None of the values below was calculated or measured; each is a machine-learned estimate of what the named method would yield. Some random noise has been added.

Based on estimated r2SCAN, the segregation energy per atom (most stable interface position minus a position inside the semiconductor) for Ti on Si(110) with the Ti interstitial at the interface (remark: an idealized interface) is estimated at about -3.33 eV.
The short answer is that the estimated HSE06 neutral-pair binding energy for the first-neighbour pair formed by the Pd interstitial and a single Mn atom replacing Zr in ZrO2 (P21/c) is about 5.0 eV.
Within the estimated r2SCAN approximation, the interface segregation energy (referenced to the dopant inside the semiconductor, negative if the best interface site attracts it) for Sr5Si3 on SiGe(001) with a single Pt interstitial at the interface (remark: an idealized interface) takes the value -2.07 eV.
With estimated HSE06, the pair binding energy (neutral charge states, negative if unbound) for a pair of adjacent defects in Ge comprising substitutional Al on the Ge site and Mn on the Ge sublattice is 0.0 eV.
Note on Al2O3 (C2/m) containing one vanadium atom in place of a host Al atom and vanadium occupying one Al site as nearest neighbours: neutral complex binding energy with estimated HSE06 is 1.7 eV.
For an interface between Be5Au and Si(001) containing an extra H atom between lattice sites (remark: an idealized interface), we find the estimated r2SCAN best-site segregation energy to be about -0.8 eV.
The table lists the estimated r2SCAN best-site segregation energy (interface minus semiconductor interior) for substitutional P on the Ge site at the interface of Ge(001) with an overlayer of PdCu (relaxed from COD 9008813) (remark: an idealized interface) as -1.5 eV.
Method: estimated HSE06; property: defect-pair binding energy (all species neutral, positive for attraction); structure: the first-neighbour pair formed by the Cr_Sr substitutional defect and one Au atom in an interstitial position in tetragonal SrTiO3; value: 4.6 eV.
For the nearest-neighbour configuration of In occupying one Ge site and Al on a host lattice site in germanium, we find the estimated HSE06 pairing energy (isolated neutral defects minus neutral pair, positive if bound) to be 0.14 eV.
The entry for the vanadium interstitial directly beside an interstitial C atom in Si (Fd-3m) records the estimated HSE06 neutral-pair binding energy (positive when the pair is more stable than its separate neutral parts) as 1.57 eV.
Checked the estimated r2SCAN+rVV10 impurity-modified work of separation for the Ir(111)/Al2O3(01-12) (corundum structure) stack with Cl at an areal density of 6.2 nm^-2 between the layers (remark: this method failed a lab check: a work of adhesion's change between two substrates) and got 0.69 J/m2.
Property: neutral binding energy (referenced to the two isolated neutral defects, positive if pairing is favoured); system: a defect pair in monoclinic ZrO2 with a single Ni interstitial next to a single Cu atom replacing Zr; estimated HSE06 value: about 4.7 eV.
Q: What is the estimated HSE06 pair binding strength (energy by which the neutral pair lies below its separate neutral constituents) for a single Mg atom replacing Be paired with a vacancy on the Be sublattice at nearest-neighbour distance in wurtzite BeO? A: 0.7 eV.
For the Cu(001)/Sb2O3(100) (valentinite structure) stack with 9.0 atoms/nm² of C between the layers (remark: not checked against measurements), estimated r2SCAN gives the relaxed work of adhesion as about 0.2 J/m2.
With estimated r2SCAN, the minimum segregation energy (interface minus semiconductor interior, at the most favourable site) for an extra Mn atom between lattice sites where Nb3Ga meets Si(111) (remark: an idealized interface) is -3.0 eV.
For reference, the estimated HSE06 neutral-interstitial binding energy for one Au atom in an interstitial position attached to a vacancy decorated with one C on adjacent substitutional sites in Ge (Fd-3m) is 4.7 eV.
